Estimates for ideal, clean interfaces

At the surrogate r²SCAN+rVV10 level, Fm-3m AcH2(111) grown on Pm-3m Sc3InN(111) shows an ideal work of separation of 1.69 J m⁻².
According to surrogate r²SCAN+rVV10, Pm-3m SrHg(100) grown on P21/m Nb2Se3(10-1) has an ideal work of separation of 1.55 J m⁻².
At the surrogate r²SCAN+rVV10 level, Pm-3m TiIr3(110) grown on P21/m Bi2In4S9(001) (remark: this method failed a lab check: work of separation) shows an ideal work of separation of 2.77 J m⁻².
At the surrogate r²SCAN+rVV10 level, I41/amd NbBO4(110) grown on P63/mmc SrAgP(10-10) shows an ideal work of separation of 0.48 J m⁻².
At the surrogate r²SCAN+rVV10 level, Au(001) in contact with B-terminated ZrB2(0001) (remark: this method has passed no lab check, and failed one on pairs that react) shows an ideal work of separation of 3.06 J m⁻².
At the surrogate r²SCAN+rVV10 level, Fm-3m Au(110) on Fd-3m C(111) (remark: this method failed a lab check: work of separation) shows an ideal work of separation of 1.55 J m⁻².
At the surrogate r²SCAN+rVV10 level, Pbcn Mo2C(101) grown on Pnnm Ti2Se(010) shows an ideal work of separation of 3.78 J m⁻².
According to surrogate r²SCAN+rVV10, P4/mmm CoPt(001) grown on P213 CoSi(100) has an ideal work of separation of 3.8 J m⁻².
At the surrogate r²SCAN+rVV10 level, TiN(001) in contact with SrO-terminated SrTiO3(001) (remark: this method failed a lab check: a work of adhesion's change between two substrates) shows an ideal work of separation of 0.79 J m⁻².
According to surrogate r²SCAN+rVV10, P-62m Pd2Si(10-10) grown on P-3m1 HfTe2(0001) has an ideal work of separation of 0.91 J m⁻².
At the surrogate r²SCAN+rVV10 level, Pmmn RuB2(100) on Imm2 SrSi6N8(110) (remark: this method failed a lab check: work of separation) shows an ideal work of separation of 2.75 J m⁻².
According to surrogate r²SCAN+rVV10, P4/nmm LaCuOS(102) on F-43m AlAs(100) has an ideal work of separation of 1.31 J m⁻².
At the surrogate r²SCAN+rVV10 level, I4/mmm Tb2O2Te(102) on I4/mcm TlSe(100) shows an ideal work of separation of 0.54 J m⁻².
At the surrogate r²SCAN+rVV10 level, Pm-3m HoRh(100) on Pnma PtSi(101) shows an ideal work of separation of 3.9 J m⁻².
According to surrogate r²SCAN+rVV10, I-42m Cu2HgGeS4(001) on I-4 Cu2ZnSnS4(001) has an ideal work of separation of 1.05 J m⁻².
At the surrogate r²SCAN+rVV10 level, P-4m2 InGaAs2(100) [zincblende (110)] on I-42d CuGaS2(101) shows an ideal work of separation of 0.77 J m⁻².
At the surrogate r²SCAN+rVV10 level, P63/mcm Zr5Si3(10-10) grown on Pm-3m TiIr3(110) shows an ideal work of separation of 5.76 J m⁻².
At the surrogate r²SCAN+rVV10 level, Pm-3m ZrRu(111) on P63/mcm Sc5Si3(0001) shows an ideal work of separation of 4.52 J m⁻².
According to surrogate r²SCAN+rVV10, P42/mnm ZnF2(110) on I4/mmm Ba2ZnN2(101) has an ideal work of separation of 0.7 J m⁻².
According to surrogate r²SCAN+rVV10, R-3m PtCoO2(01-12) on Pm-3m YbIn(110) has an ideal work of separation of 2.53 J m⁻².
At the surrogate r²SCAN+rVV10 level, F-43m VFeSb(110) grown on P21/c LaTaO4(100) shows an ideal work of separation of 1.26 J m⁻².
According to surrogate r²SCAN+rVV10, P6/mmm ZrB2(0001) grown on P4/nmm CaHCl(001) (remark: this method failed a lab check: work of separation) has an ideal work of separation of 0.52 J m⁻².
At the surrogate r²SCAN+rVV10 level, P42/nmc HfO2(101) grown on I41/amd CaCrO4(100) shows an ideal work of separation of 1.09 J m⁻².
At the surrogate r²SCAN+rVV10 level, I4/mcm CoSn2(101) grown on R3m NiS(11-20) shows an ideal work of separation of 1.28 J m⁻².
At the surrogate r²SCAN+rVV10 level, Pnma NiSi(001) grown on P63/mmc Pt2Si3(0001) shows an ideal work of separation of 2.81 J m⁻².
According to surrogate r²SCAN+rVV10, Fm-3m HfC(100) on P4/mmm CoPt(001) has an ideal work of separation of 3.24 J m⁻².
According to surrogate r²SCAN+rVV10, P-3m1 MgBe2N2(0001) grown on Pbcm PbO(100) has an ideal work of separation of 0.35 J m⁻².
According to surrogate r²SCAN+rVV10, Im-3m Nb(100) grown on R-3m As(0001) has an ideal work of separation of 3.31 J m⁻².
According to surrogate r²SCAN+rVV10, Immm LiC(011) on Fm-3m LiBr(110) has an ideal work of separation of 0.37 J m⁻².
At the surrogate r²SCAN+rVV10 level, P4/mmm TiAlN2(001) [rock salt (100)] grown on I-42d CdSnP2(100) (remark: this method failed a lab check: work of separation) shows an ideal work of separation of 1.2 J m⁻².
According to surrogate r²SCAN+rVV10, Pm-3m SrMg(110) grown on P4/nmm NaMgAs(101) (remark: this method failed a lab check: work of separation) has an ideal work of separation of 0.79 J m⁻².
At the surrogate r²SCAN+rVV10 level, Im-3m Nb(100) grown on Pbca ZnAs(100) (remark: this method failed a lab check: work of separation) shows an ideal work of separation of 3.33 J m⁻².